Crystal  Symmetry  Method  Intrinsic resistivity at 300 K [uOhm cm]
Sn2Zn15Y2  R-3m, #166  ML-r²SCAN  21.0
Sn3InY2  Amm2, #38  ML-r²SCAN  27.1
Ir2InZrY3  P3m1, #156  ML-r²SCAN  92
MgTiB4  P6/mmm  ML-r²SCAN  10.3